Surrogate-model predictions

We ran ML-r2SCAN+rVV10 on Zr₂InN(0001) on top of ScCl₃(0001) (remark: this method failed a lab check: work of separation) and found that its work of separation (WoS) is 0.44 J m⁻².
We ran ML-r2SCAN+rVV10 on Ta(111) on top of Pb₂OClF(010) (remark: this method failed a lab check: work of separation) and found that its work of separation (WoS) is 1.04 J m⁻².
We ran ML-r2SCAN+rVV10 on Co₂FeAl(110) on top of CrB(111) and found that its work of separation (WoS) is 4.29 J m⁻².
When TmMg(100) on top of rhombohedral MoS₂(0001) is calculated with ML-r2SCAN+rVV10 (remark: this method failed a lab check: work of separation), the work of separation (WoS) is 1.89 J m⁻².
We ran ML-r2SCAN+rVV10 on Fm-3m LaSe(100) on Pa-3 CoS2(100) and found that its work of separation (WoS) is 2.03 J m⁻².
When the interface between Fe(110) and scheelite-type SrMoO₄(001) is calculated with ML-r2SCAN+rVV10 (remark: this method failed a lab check: a work of adhesion's change between two substrates), the interfacial cleavage energy is 1.18 J m⁻².
We ran ML-r2SCAN+rVV10 on MoP(10-11) on top of Tl(0001) and found that its work of separation (WoS) is 1.88 J m⁻².
We ran ML-r2SCAN+rVV10 on FeCo(110) on top of BaSrTi₂O₆(100) [perovskite (110)] (remark: this method failed a lab check: work of separation) and found that its work of separation (WoS) is 1.52 J m⁻².
When SbI₃(0001) on top of SrMg₂Bi₂(0001) is calculated with ML-r2SCAN+rVV10, the work of separation (WoS) is 0.31 J m⁻².
When Ni₂Si(100) on top of HfSi₂(001) is calculated with ML-r2SCAN+rVV10, the work of separation (WoS) is 4.05 J m⁻².
When I4/mmm In(101) on Fdd2 Sr3P4(100) is calculated with ML-r2SCAN+rVV10 (remark: this method failed a lab check: work of separation), the work of separation (WoS) is 1.12 J m⁻².
When Pm-3m SmRh(110) on Fd-3m Si(111) is calculated with ML-r2SCAN+rVV10 (remark: this method failed a lab check: work of separation), the work of separation (WoS) is 2.89 J m⁻².
When Pb₂ZrTiO₆(100) [perovskite (110)] on top of WSe₂(0001) is calculated with ML-r2SCAN+rVV10, the work of separation (WoS) is 0.36 J m⁻².
When the interface between Re(0001) and CrB-type VB(101) is calculated with ML-r2SCAN+rVV10 (remark: this method has passed no lab check, and failed one on pairs that react), the interfacial cleavage energy is 4.83 J m⁻².
When P4/mmm Sr2Nb5O9(001) on Fm-3m K2Te(110) is calculated with ML-r2SCAN+rVV10 (remark: this method failed a lab check: work of separation), the work of separation (WoS) is 0.65 J m⁻².
When Sr₂B₂O₅(001) on top of TlBr(110) is calculated with ML-r2SCAN+rVV10, the work of separation (WoS) is 0.82 J m⁻².
We ran ML-r2SCAN+rVV10 on Pm-3m Fe4N(111) on Pa-3 PdSb2(111) and found that its work of separation (WoS) is 2.8 J m⁻².
When Fd-3m SrPd2(110) on I41/a BaMoO4(001) is calculated with ML-r2SCAN+rVV10 (remark: this method failed a lab check: work of separation), the work of separation (WoS) is 0.86 J m⁻².
When Sr(10-11) on top of InGaN₂(100) [wurtzite (11-20)] is calculated with ML-r2SCAN+rVV10 (remark: this method failed a lab check: work of separation), the work of separation (WoS) is 2.31 J m⁻².
When Cu₃Al(001) on top of AlP(110) is calculated with ML-r2SCAN+rVV10 (remark: this method failed a lab check: work of separation), the work of separation (WoS) is 1.56 J m⁻².
We ran ML-r2SCAN+rVV10 on IrF₃(10-11) on top of ScTaO₄(010) and found that its work of separation (WoS) is 1.23 J m⁻².
We ran ML-r2SCAN+rVV10 on Pd₂₀Te₇(01-12) on top of Gd₂BiO₂(001) and found that its work of separation (WoS) is 2.8 J m⁻².
When Ni₃Ge(100) on top of Hf₃Si₂(100) is calculated with ML-r2SCAN+rVV10, the work of separation (WoS) is 5.24 J m⁻².
When NiSi₂(111) on top of TaNi₃(100) is calculated with ML-r2SCAN+rVV10, the work of separation (WoS) is 3.8 J m⁻².
We ran ML-r2SCAN+rVV10 on Pnma Ir2Si(010) on I4/m Ti5Te4(100) and found that its work of separation (WoS) is 1.36 J m⁻².
When ZnGa₂O₄(100) on top of InGaP₂(100) [zincblende (110)] is calculated with ML-r2SCAN+rVV10, the work of separation (WoS) is 1.87 J m⁻².
When Ca₂AsI(0001) on top of CaP(10-10) is calculated with ML-r2SCAN+rVV10, the work of separation (WoS) is 0.72 J m⁻².
We ran ML-r2SCAN+rVV10 on Hf(10-10) on top of MnF₂(110) (remark: this method failed a lab check: work of separation) and found that its work of separation (WoS) is 2.67 J m⁻².
When LaTe(100) on top of NbRu(111) is calculated with ML-r2SCAN+rVV10, the work of separation (WoS) is 2.26 J m⁻².
We ran ML-r2SCAN+rVV10 on P-62m Pd2Si(11-21) on P4/mmm FePt(101) and found that its work of separation (WoS) is 3.38 J m⁻².
When SrGa₄(101) on top of Sn(110) is calculated with ML-r2SCAN+rVV10, the work of separation (WoS) is 1.31 J m⁻².
When the interface between Pd(001) and rock salt-type ZrC(110) is calculated with ML-r2SCAN+rVV10 (remark: this method has passed no lab check, and failed one on pairs that react), the interfacial cleavage energy is 4.26 J m⁻².